# Values estimated by a neural network for known or invented materials (not calculations)

Crystal; System; Functional; Solution energy referenced to the solute's elemental chemical potential [eV]
body-centered cubic Nb; V as a dilute alloying solute; ML-r2SCAN; 0.3